According to ML-HSE06 hybrid DFT, substitutional Cr on the Al site in Ca₄Al₂Si₂O₁₁ (space group C2) (remark: further charges may be stable) has a (0/-) level relative to the valence band maximum of 5.06 eV.
According to ML-HSE06 hybrid DFT, substitutional P on the O site in HfO₂ (hafnium oxide) (space group P2₁/c) (remark: further charges may be stable) has a (0/-) level relative to the valence band maximum of 3.25 eV.
According to ML-HSE06 hybrid DFT, substitutional Mg on the Al site in Ca₃Al₂N₄ (calcium aluminum nitride) (space group C2/c) (remark: further charges may be stable) has a (0/-) level relative to the valence band maximum of 0.50 eV.
At the ML-r2SCAN+rVV10 with HSE06 band edges level, H at an interstitial site in Ag₃NbSe₂S₂ (space group Cmm2) (remark: further charges may be stable) shows a (0/-) level relative to the valence band maximum of 1.46 eV.
At the ML-HSE06 hybrid DFT level, substitutional O on the S site in HfS₂ (hafnium sulfide) (space group R-3m) (remark: further charges may be stable) shows a (0/-) level relative to the valence band maximum of 2.29 eV.
According to ML-r2SCAN with HSE06 band edges, C on O's site in CuScO2 (space group R-3m) (remark: further charges may be stable) has a (0/-) level relative to the valence band maximum of 1.72 eV.
According to ML-HSE06 hybrid DFT, substitutional Br on the Se site in AsSe₂ (space group C2) (remark: further charges may be stable) has a (0/-) level relative to the valence band maximum of 1.35 eV.
At the ML-HSE06 hybrid DFT level, substitutional C on the As site in GeAsO₄ (space group C2/c) (remark: further charges may be stable) shows a (0/-) level relative to the valence band maximum of 2.08 eV.
According to ML-r2SCAN+rVV10 with HSE06 band edges, substitutional Te on the Sb site in Ba₅Sb₄ (barium antimonide) (space group Cmce) (remark: further charges may be stable) has a (0/-) level relative to the valence band maximum of 0.39 eV.
According to ML-HSE06 hybrid DFT, C on N's site in Y5LaN6 (space group C2/m) (remark: further charges may be stable) has a (0/-) level relative to the valence band maximum of 0.75 eV.
At the ML-r2SCAN with HSE06 band edges level, Mo on Nb's site in NbON (space group P21/c) (remark: further charges may be stable) shows a (0/-) level relative to the valence band maximum of 2.40 eV.
According to ML-DD-RSH-CAM, substitutional Nb on the Hf site in ordered Hf₀.₇₅Zr₀.₂₅S₂ (space group R-3m) (remark: further charges may be stable) has a (0/-) level relative to the valence band maximum of 1.55 eV.
According to ML-r2SCAN+rVV10 with HSE06 band edges, substitutional Tb on the Ge site in GeAs₄S₈ (space group F-43m) (remark: further charges may be stable; 4f levels left out) has a (0/-) level relative to the valence band maximum of 0.09 eV.
At the ML-HSE06 hybrid DFT level, substitutional N on the O site in NASICON-type RbSn₂(PO₄)₃ (remark: further charges may be stable) shows a (0/-) level relative to the valence band maximum of 3.06 eV.
At the ML-HSE06 hybrid DFT level, substitutional C on the As site in CdSnAsP (space group I2₁2₁2₁) (remark: further charges may be stable) shows a (0/-) level relative to the valence band maximum of 0.02 eV.
At the ML-DD-RSH-CAM level, P on Te's site in CdInPTe (space group R3m) (remark: further charges may be stable) shows a (0/-) level relative to the valence band maximum of 0.03 eV.